Surrogate-model predictions

Within estimated r²SCAN+rVV10, Pnma Ca2Si(011) with a P2/c InNbO4(110) overlayer is found to have a work of separation per unit area of 2.2 J/m^2. Within estimated r²SCAN+rVV10, P-4m2 CdZnTe2(100) [zincblende (110)] with a P42/mnm IrO2(110) overlayer (remark: this method failed a lab check: work of separation) is found to have a work of separation per unit area of 1.5 J/m^2. Within estimated r²SCAN+rVV10, Fm-3m NaH(100) with a P213 RuSi(110) overlayer is found to have a work of separation per unit area of 1 J/m^2. Within estimated r²SCAN+rVV10, Pa-3 SrN2O6(100) with a R-3 BaSnF6(10-10) overlayer is found to have a work of separation per unit area of 0.6 J/m^2. Within estimated r²SCAN+rVV10, I4/mcm Ta2B(101) with a Pm-3m ScPd3(100) overlayer is found to have a work of separation per unit area of 4.2 J/m^2. Within estimated r²SCAN+rVV10, F-43m GaN(111)A with a P63/mmc Tm(0001) overlayer (remark: this method failed a lab check: work of separation) is found to have a work of separation per unit area of 4 J/m^2. I-42m Ag2BaGeS4(100) with a R-3m MgAl2Se4(0001) overlayer was studied in estimated r²SCAN+rVV10, where its work of separation per unit area equals 0.2 J/m^2. C2/c Ba2ZnO3(001) with a P21/m ZrTe3(001) overlayer was studied in estimated r²SCAN+rVV10 (remark: this method failed a lab check: work of separation), where its work of separation per unit area equals 0.5 J/m^2. Within estimated r²SCAN+rVV10, Pnnm RuAs2(101) with a P-6m2 WN(10-10) overlayer (remark: this method failed a lab check: work of separation) is found to have a work of separation per unit area of 1.1 J/m^2. Within estimated r²SCAN+rVV10, Fm-3m CoSi2(111) on Fm-3m NbN(100) is found to have a work of separation per unit area of 2.3 J/m^2. R-3 Mo3Te4(01-12) with a Fm-3m DyH2(110) overlayer was studied in estimated r²SCAN+rVV10, where its work of separation per unit area equals 1.3 J/m^2. Within estimated r²SCAN+rVV10, I41/amd ScPO4(110) with a P63/mmc Ti2AlN(10-10) overlayer (remark: this method failed a lab check: work of separation) is found to have a work of separation per unit area of 0.9 J/m^2. Pm-3m NbRh3(111) with an I4/mcm CoSn2(100) overlayer was studied in estimated r²SCAN+rVV10, where its work of separation per unit area equals 2.8 J/m^2. Within estimated r²SCAN+rVV10, P63mc GaN(11-20) with a Pa-3 FeS2(100) overlayer is found to have a work of separation per unit area of 2.4 J/m^2. Within estimated r²SCAN+rVV10, P6/mmm YCu5(0001) with a Pm-3m TmAu(111) overlayer is found to have a work of separation per unit area of 3 J/m^2. Fm-3m LaBi(100) with a C2/m TaSb2(001) overlayer was studied in estimated r²SCAN+rVV10, where its work of separation per unit area equals 1.5 J/m^2.